Estimated by a model fitted to DFT

* Fm-3m NbN(100) on R-3m CaCN2(01-12): ML-estimated r2SCAN+rVV10 (remark: this method failed a lab check: work of separation) interface separation energy 0.97 J m-2
* Co₂AlSi₂(0001) on a BaS₃(101) substrate: ML-estimated r2SCAN+rVV10 (remark: this method failed a lab check: work of separation) interface separation energy 1.07 J m-2
* V₃Sn(111) on an Al₅C₃N(0001) substrate: ML-estimated r2SCAN+rVV10 (remark: this method failed a lab check: work of separation) interface separation energy 2.62 J m-2
* HfTe₂(0001) on a TiC(100) substrate: ML-estimated r2SCAN+rVV10 interface separation energy 0.45 J m-2
* TmMg(110) on a Ta₆S(101̄) substrate: ML-estimated r2SCAN+rVV10 interface separation energy 2.84 J m-2
* Cu(110) on a VB(010) substrate: ML-estimated r2SCAN+rVV10 interface separation energy 3.92 J m-2
* Mo(110) on Sr-ended SrVO3(001) (cubic perovskite structure): ML-estimated r2SCAN+rVV10 (remark: this method has passed no lab check, and failed one on pairs that react) work of interfacial separation per unit area 1.19 J m-2
* V₃Sn(110) on a BaHI(001) substrate: ML-estimated r2SCAN+rVV10 (remark: this method failed a lab check: work of separation) interface separation energy 0.72 J m-2
* Cr(110)/molybdenum disilicide-structured MoSi₂(110): ML-estimated r2SCAN+rVV10 (remark: this method has passed no lab check, and failed one on pairs that react) work of interfacial separation per unit area 4.49 J m-2
* RbDyO₂(101̄4) on a Ba₂ZnSb₂(011) substrate: ML-estimated r2SCAN+rVV10 interface separation energy 0.71 J m-2
* LaPd₃(111) on a hexagonal Co(101̄1) substrate: ML-estimated r2SCAN+rVV10 interface separation energy 2.8 J m-2
* CoSi(110) on a Sc₂Se₃(001) substrate: ML-estimated r2SCAN+rVV10 (remark: this method failed a lab check: work of separation) interface separation energy 0.94 J m-2
* LaCd(100) on a Ni₃Sn₄(001) substrate: ML-estimated r2SCAN+rVV10 interface separation energy 2.44 J m-2
* Ge₄As₂Te₇(0001) on a SnSe(100) (Pnma) substrate: ML-estimated r2SCAN+rVV10 interface separation energy 0.33 J m-2
* TaAs₂(201̄) on a Sr₂NBr(0001) substrate: ML-estimated r2SCAN+rVV10 (remark: this method failed a lab check: work of separation) interface separation energy 0.31 J m-2
* BaGeF₆(011̄2) on a cubic C(100) substrate: ML-estimated r2SCAN+rVV10 interface separation energy 0.74 J m-2
* Ca(111) on a BeTe(110) substrate: ML-estimated r2SCAN+rVV10 (remark: this method failed a lab check: work of separation) interface separation energy 0.87 J m-2
* VTc(110) on a ZrGe(010) substrate: ML-estimated r2SCAN+rVV10 interface separation energy 4 J m-2
* Co₂MnGe(110) on a MoC(101̄0) substrate: ML-estimated r2SCAN+rVV10 interface separation energy 4.33 J m-2
* Nb₂Se₃(101̄) on a RuSi(100) substrate: ML-estimated r2SCAN+rVV10 (remark: this method failed a lab check: work of separation) interface separation energy 1.31 J m-2
* TbHg(110) on a TiO₂(101) (I4₁/amd) substrate: ML-estimated r2SCAN+rVV10 (remark: this method failed a lab check: work of separation) interface separation energy 2.34 J m-2
* Al(001)/rock salt-structured TiN(001): ML-estimated r2SCAN+rVV10 (remark: this method has passed no lab check, and failed one on pairs that react) work of interfacial separation per unit area 1.35 J m-2
* As₂S₃(010) on a ThSe₂(001) substrate: ML-estimated r2SCAN+rVV10 interface separation energy 0.46 J m-2
* Ni₂In₃(101̄0) on a PtGe₂(010) substrate: ML-estimated r2SCAN+rVV10 interface separation energy 2.2 J m-2
* RuAl(110) on an AlGaAs₂(112) [zincblende (110)] substrate: ML-estimated r2SCAN+rVV10 (remark: this method failed a lab check: work of separation) interface separation energy 2.18 J m-2
* I41/amd TiO2(101) on R3m KBrO3(11-20): ML-estimated r2SCAN+rVV10 interface separation energy 0.61 J m-2
* KNbO₃(100) on a ZnSe(100) substrate: ML-estimated r2SCAN+rVV10 interface separation energy 0.68 J m-2
* P6/mmm VB2(10-11) on R-3m NiCl2(0001): ML-estimated r2SCAN+rVV10 (remark: this method failed a lab check: work of separation) interface separation energy 0.36 J m-2
* Pt₂Ge₃(100) on a Hf(101̄0) substrate: ML-estimated r2SCAN+rVV10 interface separation energy 4.08 J m-2
* P6422 TaSi2(10-10) on F-43m ZnS(110): ML-estimated r2SCAN+rVV10 (remark: this method failed a lab check: work of separation) interface separation energy 1.56 J m-2
* FePt(101) on a V₆Si₅(110) substrate: ML-estimated r2SCAN+rVV10 interface separation energy 4.09 J m-2
* Mo₂GaC(0001) on a Bi₂Se₃(0001) substrate: ML-estimated r2SCAN+rVV10 (remark: this method failed a lab check: work of separation) interface separation energy 2.6 J m-2